Approximate values from a learned model for known or invented materials (not first-principles results).

- SiO(SO3) in Pc, at 300 K: ML-r²SCAN+rVV10 phononic part of the thermal conductivity 2.22 W/mK
- amorphous Al41Ba25Hf23La11 oxynitride with 18% N: ML-r²SCAN+rVV10 (remark: a learned potential made the glass) mean coordination of the cations 5.41
- MoAg2O4 in Fddd, no. 70: ML-DFT (r2SCAN) specific heat at constant volume at 298 K 0.375 J g⁻¹ K⁻¹
- Al3MoPd12 in Pmmm, no. 47: ML-DFT (r2SCAN) ε_2^inter(1 eV) 50.0
- Mg2AgGa2 in C2/m: ML-DFT (r2SCAN) C44 22.9 GPa
- AlTi6Ta3Hf2 in P4/mmm, no. 123: ML-DFT (r2SCAN) volume-normalized absorption cross section of a small nanosphere in water (400–700 nm) 15.3 μm²/μm³
- Ag2S3O6 in P-1, no. 2: ML-r²SCAN+rVV10 shifted to the HSE06 gap birefringence in the long-wavelength limit 0.172
- VLa6O12 in Cmmm, no. 65: ML-DFT (r2SCAN) energy of the lowest non-ferromagnetic order relative to the ferromagnetic state 3 meV per magnetic atom
- ZnSe3O9 in Cc: ML-r²SCAN+U shifted to the HSE06 gap birefringence in the long-wavelength limit 0.096
- BiAgAs in P3m1, no. 156: ML-r²SCAN+rVV10 DOS at E_F 0.373 per eV per atom
- Ir2RhNb3 in P4/mmm, no. 123: ML-DFT (r2SCAN) resistivity scaling figure of merit ρλ for the best axis 5.72 ×10⁻¹⁶ Ω m²
- BiIn2S in I4_1/amd, no. 141: ML-r²SCAN+rVV10 universal elastic anisotropy index 0.71